Rough figures, taken from calculations and perturbed at random

According to approximate HSE, the In-Al pair (In(Zn)–Al(Zn)) in zincite (ZnO) has a pair binding energy (E_F = E_v + E_g/2, positive if bound) of -0.17 eV.

According to approximate HSE, the Si-Ga pair (Si(Sb)–Ga(Sb)) in zinc-blende GaSb has a pair binding energy ((Ga(Sb)–Si(Sb)) (q = -3) from Ga(Sb) (q = -2) + Si(Sb) (q = -1), positive if bound) of -0.2 eV.

According to approximate HSE, the vacancy-Sb pair (v(Ge)–Sb(Ge)) in argutite (GeO2) (remark: the host may rearrange around Sb_Ge–v_Ge(+1); v_Ge(0) can rearrange into a lower defect; the host may rearrange around v_Ge(0); v_Ge can rearrange into a lower defect) has a pair binding energy ((Sb(Ge)–v(Ge)) (q = +1) from Sb(Ge) (q = +1) + v(Ge) (q = 0), positive if bound) of 0.69 eV.

At the approximate HSE level, the O-W pair (O(i)–W(Hf)) in monoclinic HfO2 (remark: W_Hf–O_i(+2) is lower with its parts further apart) shows a pair binding energy ((W(Hf)–O(i)) (q = +2) from W(Hf) (q = +2) + O(i) (q = 0), positive if bound) of -0.24 eV.

According to approximate HSE, Se on As's site next to Sn on Ga's site in zinc-blende GaAs (F-43m) has a pair binding energy ((Se(As)–Sn(Ga)) (q = 0) from Se(As) (q = +1) + Sn(Ga) (q = +1) + 2 e⁻, positive if bound) of -0.23 eV.

According to approximate HSE, the N-Hf pair (N(O)–Hf(Y)) in cubic Y2O3 has a transition level ε(+1/0) measured from the VBM of 2.39 eV.

At the approximate HSE level, Ge on La's site next to a vacancy of O in hexagonal La2O3 (P-3m1) shows a pair binding energy (n-type limit, E_F = E_c, positive if bound) of 0.78 eV.

According to approximate r²SCAN, Si interstitial migration in LaAlO3 (R-3c, #167) (rhombohedral, neutral charge state) (remark: r2SCAN's barrier changed by -0.34 eV from the smaller supercell to the larger, so it may not be converged in the cell's size) has an E_mig for 3D diffusion of 1.02 eV.